Estimated by a model fitted to DFT

Task: estimate the ML-estimated HSE06 result for the first-neighbour pair formed by one N atom in place of a host Si atom and B at a site normally held by Si in 4H-SiC (P63mc) (remark: shallow levels aren't counted).
Answer: ε(0/-1) above the valence band maximum 2.42 eV

Task: estimate the ML-estimated HSE06 result for Be at a Hf site next to a vacant O site in HfO2 (Pca21) (remark: shallow levels aren't counted).
Answer: energy of the +2/0 transition above the valence band top 1.23 eV